Estimates for ideal, clean interfaces

1. Sc(0001)–PtCoO₂(112̄0) (delafossite structure) interface: ML-r2SCAN+rVV10 (remark: this method has passed no lab check, and failed one on pairs that react) interface separation energy 5.06 J m-2
2. orthorhombic Ru₂Si(001) on a fcc Au(100) substrate: ML-r2SCAN+rVV10 work of separation per unit area 2.82 J m-2
3. Pm-3m TiIr3(111) on R-3m Bi2Se3(0001): ML-r2SCAN+rVV10 (remark: this method failed a lab check: work of separation) work of separation per unit area 1.81 J m-2
4. C40 TaGe₂(0001) on a trigonal Li₂CeP₂(0001) substrate: ML-r2SCAN+rVV10 (remark: this method failed a lab check: work of separation) work of separation per unit area 1.12 J m-2
5. W(110) on NiGe(111) (MnP structure): ML-r2SCAN+rVV10 (remark: this method has passed no lab check, and failed one on pairs that react) interface separation energy 4.18 J m-2
6. cubic GaSb(111)A on a rhombohedral Bi₂Te₂Se(0001) substrate: ML-r2SCAN+rVV10 work of separation per unit area 0.4 J m-2
7. rhombohedral Ni₃C(011̄2) on a fcc Au(110) substrate: ML-r2SCAN+rVV10 work of separation per unit area 3.21 J m-2
8. P63/mmc Ru2B3(10-12) on Pm-3m TbZn(110): ML-r2SCAN+rVV10 work of separation per unit area 3.65 J m-2
9. tetragonal BaSrTi₂O₆(100) [perovskite (110)] on a tetragonal SnO₂(100) substrate: ML-r2SCAN+rVV10 work of separation per unit area 1.81 J m-2
10. α-Pt₂Si(101) on a tetragonal CuInS₂(101) substrate: ML-r2SCAN+rVV10 (remark: this method failed a lab check: work of separation) work of separation per unit area 1.38 J m-2
11. cubic NbO(110) on a tetragonal GeO₂(100) substrate: ML-r2SCAN+rVV10 (remark: this method failed a lab check: work of separation) work of separation per unit area 1.85 J m-2
12. R32 Ni3Se2(10-11) on Pbam Ti9Se2(010): ML-r2SCAN+rVV10 work of separation per unit area 1.87 J m-2
13. F-43m GaN(110) on R-3m RbSmSe2(0001): ML-r2SCAN+rVV10 work of separation per unit area 0.41 J m-2
14. cubic LaRh₂(100) on a fcc Al(100) substrate: ML-r2SCAN+rVV10 work of separation per unit area 3.94 J m-2
15. tetragonal ZrS(001) on a Pu2C3-type Y₂C₃(100) substrate: ML-r2SCAN+rVV10 work of separation per unit area 1.49 J m-2
16. D03 Fe₃Al(100) on a cubic CuI(110) substrate: ML-r2SCAN+rVV10 (remark: this method failed a lab check: work of separation) work of separation per unit area 1.39 J m-2